Learned estimates of DFT results (not simulated directly)

With ML-r²SCAN+rVV10, we obtain for TiN(001) on MgWO4(010) (wolframite structure) (remark: this method failed a lab check) a separation work of 0.81 J m-2.

Calculations on Al(111)/NbC(110) (rock salt structure) with ML-r²SCAN+rVV10 (remark: this method failed a lab check) yield a separation work of 3.53 J m-2.